Estimates for ideal, clean interfaces

Crystal & Method & Remark & Work of separation [J/m²] \\
\hline
Hf(0001)/Ta-terminated Ta2AlC(0001) (211 MAX structure) interface & surrogate r²SCAN+rVV10 & this method has passed no lab check, and failed one on pairs that react & 4.75 \\
CuAlS2(101) covered by YMg(110) & surrogate r²SCAN+rVV10 & this method failed a lab check: work of separation & 1.88 \\
Fm-3m AgBr(110) on R-3m NaErS2(10-14) & surrogate r²SCAN+rVV10 & - & 0.71 \\
PbSe(110) covered by Cu3Au(100) & surrogate r²SCAN+rVV10 & this method failed a lab check: work of separation & 1.42 \\
LaCu2(10-11) covered by Ti(0001) & surrogate r²SCAN+rVV10 & - & 2.91 \\
RuAl(110) covered by ZrH2(101) & surrogate r²SCAN+rVV10 & - & 3.43 \\
NdOCl(001) covered by Rh(111) & surrogate r²SCAN+rVV10 & this method failed a lab check: work of separation & 0.63 \\
Na3Sb(10-10) covered by W2C(010) & surrogate r²SCAN+rVV10 & this method failed a lab check: work of separation & 1.42 \\
Ir(111) covered by Pd4S(001) & surrogate r²SCAN+rVV10 & - & 3.78 \\
Fm-3m Li2Te(111) on I-42d CaGeN2(001) & surrogate r²SCAN+rVV10 & - & 0.82 \\
Fm-3m HfB12(110) on Pm-3m LiTl(100) & surrogate r²SCAN+rVV10 & - & 2.62 \\
P-31m Ta2N(10-10) on Pm-3m TbHg(110) & surrogate r²SCAN+rVV10 & - & 3.04 \\
AlWO4(20-1) covered by Au(110) & surrogate r²SCAN+rVV10 & this method failed a lab check: work of separation & 0.78 \\
ZnTiO3(0001) covered by ThIr5(11-21) & surrogate r²SCAN+rVV10 & this method failed a lab check: work of separation & 2.2 \\
YGe3(010) covered by Ac(110) & surrogate r²SCAN+rVV10 & - & 2.77 \\
Fd-3m LaRh2(100) on R-3m KLaO2(10-14) & surrogate r²SCAN+rVV10 & this method failed a lab check: work of separation & 1.38 \\
LaZn(110) covered by IrGe(001) & surrogate r²SCAN+rVV10 & - & 2.89 \\
P63mc CdSe(0001)B on Pnma ThSe2(001) & surrogate r²SCAN+rVV10 & - & 0.98 \\
cubic CdS(110) covered by InGaP2(112) [zincblende (110)] & surrogate r²SCAN+rVV10 & - & 1.41 \\
K2SnCl6(100) covered by CoSn(20-21) & surrogate r²SCAN+rVV10 & this method failed a lab check: work of separation & 0.36 \\
ThIr5(0001) covered by Zn(0001) & surrogate r²SCAN+rVV10 & - & 3.87 \\
Cmcm LaRh(010) on P4/mbm YB4(100) & surrogate r²SCAN+rVV10 & - & 2.28 \\
NbGa3(101) covered by Au(110) & surrogate r²SCAN+rVV10 & - & 2.73 \\
IrO2(100) covered by RuO2(100) & surrogate r²SCAN+rVV10 & - & 4.9 \\
In(101) on RuO2(100) (rutile structure) & surrogate r²SCAN+rVV10 & this method has passed no lab check, and failed one on pairs that react & 1.64 \\
La2O2S(01-11) covered by FeB(210) & surrogate r²SCAN+rVV10 & this method failed a lab check: work of separation & 1.01 \\
Cmcm HfGe2(021) on I4/mcm CuAl2(110) & surrogate r²SCAN+rVV10 & - & 1.87 \\
MgO(100) covered by CoSi(100) & surrogate r²SCAN+rVV10 & this method failed a lab check: work of separation & 1.27 \\
PtSi(011) covered by Sc2C(10-10) & surrogate r²SCAN+rVV10 & - & 3.59 \\
DyNiSb(110) covered by Mn2Au(001) & surrogate r²SCAN+rVV10 & this method failed a lab check: work of separation & 2.45 \\
FeAl3Si2(100) covered by HfB2(10-11) & surrogate r²SCAN+rVV10 & - & 2.78 \\
CdSiAs2(110) covered by AlGaAs2(112) [zincblende (110)] & surrogate r²SCAN+rVV10 & - & 1.62 \\